Neural-network predictions for real and hypothetical materials.

Ba2GaLiS3Te (C2/m) | ML-r²SCAN+rVV10 | predicted band gap: 1.83 eV